Output of a DFT surrogate for possibly hypothetical materials (not simulated directly).

Within ML-r2SCAN+rVV10, PbPt6Cu6O4 in Fd-3m is found to have a shear modulus μ of 33.6 GPa.
Within ML-r²SCAN, In2Pd3IrLa2 in P3m1 is found to have a shear modulus μ of 31.1 GPa.
MoRb2Br2F4 in I4/mmm was studied in ML-r2SCAN+U, where its shear modulus μ equals 6.9 GPa.
Na7Cs7As2S12 in P2_13 was studied in ML-r²SCAN, where its shear modulus μ equals 8.4 GPa.
Within ML-r²SCAN, TaRbB2O6 in Pmn2_1 is found to have a shear modulus μ of 31.5 GPa.
NbRb2OCl5 in I4mm was studied in ML-r²SCAN, where its shear modulus μ equals 8.2 GPa.
Within ML-r2SCAN+rVV10, InLaBa2S5 in Cmc2_1 is found to have a shear modulus μ of 22.5 GPa.
Within ML-r²SCAN, Pd5Cu in C2/m is found to have a shear modulus μ of 54 GPa.